# Output of a DFT surrogate for possibly hypothetical materials (not calculations)

[ML-r2SCAN meta-GGA] amorphous Si52Sc43Ba5 oxide (remark: a learned potential made the glass): ΔE_f = -3.25 eV/atom
[ML-r2SCAN meta-GGA] amorphous tantalum silicon aluminum oxide (Si/(Ta+Si+Al) = 0.4, Al/(Ta+Si+Al) = 0.05) (remark: a learned potential made the glass): ΔE_f = -2.94 eV/atom
[ML-r²SCAN+D3] amorphous Ge–Te–Se (8 at.% Ge, 59 at.% Te and 33 at.% Se) (remark: a learned potential made the glass): ΔE_f = 0.05 eV/atom
[ML-r²SCAN+D3] amorphous Ga–Si–Te (13 at.% Ga, 10 at.% Si and 77 at.% Te) (remark: a learned potential made the glass): ΔE_f = -0.04 eV/atom
[ML-r2SCAN meta-GGA] amorphous SiYON (30 at.% Si, 8 at.% Y, 42.2 at.% O and 19.8 at.% N) (remark: a learned potential made the glass): ΔE_f = -2.42 eV/atom
[ML-r²SCAN+D3] amorphous Ge–Sb–Se–S (7 at.% Ge, 12 at.% Sb, 11 at.% Se and 70 at.% S) (remark: a learned potential made the glass): ΔE_f = -0.05 eV/atom
[ML-r2SCAN meta-GGA] amorphous Ta63Sc37 oxynitride with 21% N (remark: a learned potential made the glass): ΔE_f = -2.62 eV/atom
[ML-r²SCAN+D3] amorphous Si27Te73 (remark: a learned potential made the glass): ΔE_f = 0.03 eV/atom
[ML-r2SCAN meta-GGA] amorphous Si38Y34Ta28 oxide (remark: a learned potential made the glass): ΔE_f = -3.23 eV/atom
[ML-r2SCAN meta-GGA] amorphous silicon aluminum lanthanum oxide (Al/(Si+Al+La) = 0.34, La/(Si+Al+La) = 0.29) (remark: a learned potential made the glass): ΔE_f = -3.26 eV/atom
[ML-r2SCAN meta-GGA] amorphous aluminum yttrium silicon oxide (Y/(Al+Y+Si) = 0.27, Si/(Al+Y+Si) = 0.18) (remark: a learned potential made the glass): ΔE_f = -3.28 eV/atom
[ML-r²SCAN+D3] amorphous Ge–Si–Te (17 at.% Ge, 5 at.% Si and 78 at.% Te) (remark: a learned potential made the glass): ΔE_f = 0.08 eV/atom